Q: What does ML-r2SCAN with HSE06 band edges give for RhAs on CdTe(001) (remark: this method failed a lab check)?
A: The Φ_Bn is 0.48 eV.

Q: What does ML-r2SCAN with HSE06 band edges give for a Zr2Ga contact on c-BN(001) (remark: this method failed a lab check)?
A: The Φ_Bn is 3.22 eV.

Task: estimate the ML-r2SCAN with HSE06 band edges result for a WIr3 contact on AlGaSb2(001) (remark: this method failed a lab check).
Answer: Φ_Bn 0.55 eV

Q: What does ML-r2SCAN with HSE06 band edges give for a ScNiSi contact on silicon(110) (remark: this method failed a lab check)?
A: The Φ_Bn is 0.34 eV.

Q: What does ML-r2SCAN with HSE06 band edges give for a rhodium silicide contact on H-terminated diamond(100) (remark: this method failed a lab check)?
A: The Φ_Bn is 4.89 eV.

Task: estimate the ML-r2SCAN with HSE06 band edges result for a titanium monotelluride contact on gallium nitride (000-1) (remark: this method failed a lab check).
Answer: Φ_Bn 0.37 eV

Task: estimate the ML-r2SCAN with HSE06 band edges result for a lead contact on AlGaN2(10-10) (remark: this method failed a lab check).
Answer: Φ_Bn 1.98 eV

Task: estimate the ML-r2SCAN with HSE06 band edges result for an osmium contact on gallium nitride (0001) (remark: this method failed a lab check).
Answer: Φ_Bn 1.89 eV

Task: estimate the ML-r2SCAN with HSE06 band edges result for a tantalum monoboride contact on silicon(111) (remark: this method failed a lab check).
Answer: Φ_Bn 0.55 eV

Task: estimate the ML-r2SCAN with HSE06 band edges result for a gadolinium monosilicide contact on 4H-SiC(0001) (remark: this method failed a lab check; 4f levels left out).
Answer: Φ_Bn 0.98 eV

Task: estimate the ML-r2SCAN with HSE06 band edges result for ErS on Si(001), with segregated Ge (remark: this method failed a lab check; 4f levels left out).
Answer: Φ_Bn 0.48 eV

Task: estimate the ML-r2SCAN with HSE06 band edges result for a Nb3Pt contact on aluminum nitride (0001) (remark: this method failed a lab check).
Answer: Φ_Bn 2.67 eV

Q: What does ML-r2SCAN with HSE06 band edges give for a Nb3Ga contact on SiGe(100) (remark: this method failed a lab check)?
A: The Φ_Bn is 0.51 eV.

Task: estimate the ML-r2SCAN with HSE06 band edges result for a vanadium aluminum carbide contact on 3C-SiC(100) (remark: this method failed a lab check).
Answer: Φ_Bn 0.30 eV

Task: estimate the ML-r2SCAN with HSE06 band edges result for a pentaniobium trisilicide contact on aluminum antimonide (001) (remark: this method failed a lab check).
Answer: Φ_Bn 1.00 eV

Q: What does ML-r2SCAN with HSE06 band edges give for a PtSb contact on silicon(100) (remark: this method failed a lab check)?
A: The Φ_Bn is 0.71 eV.

Task: estimate the ML-r2SCAN with HSE06 band edges result for a lutetium diboride contact on gallium antimonide (110) (remark: this method failed a lab check).
Answer: Φ_Bn 0.34 eV

Q: What does ML-r2SCAN with HSE06 band edges give for a LaPd5 contact on zinc oxide (0001) (remark: this method failed a lab check)?
A: The Φ_Bn is -0.60 eV.

Task: estimate the ML-r2SCAN with HSE06 band edges result for a dizirconium silicide contact on 4H-SiC(000-1) (remark: this method failed a lab check).
Answer: Φ_Bn 1.38 eV

Task: estimate the ML-r2SCAN with HSE06 band edges result for a Nb3Ga contact on F-terminated diamond(100) (remark: this method failed a lab check).
Answer: Φ_Bn 0.70 eV

Task: estimate the ML-r2SCAN with HSE06 band edges result for a barium monosilicide contact on c-BN(110) (remark: this method failed a lab check).
Answer: Φ_Bn 1.65 eV

Q: What does ML-r2SCAN with HSE06 band edges give for a V3Pt contact on β-Ga2O3(-201) (remark: this method failed a lab check)?
A: The Φ_Bn is -0.16 eV.

Task: estimate the ML-r2SCAN with HSE06 band edges result for RhPb2 on 3C-SiC(001) (remark: this method failed a lab check).
Answer: Φ_Bn 0.72 eV

Q: What does ML-r2SCAN with HSE06 band edges give for Mo2N on N-terminated diamond(110) (remark: this method failed a lab check)?
A: The Φ_Bn is 2.68 eV.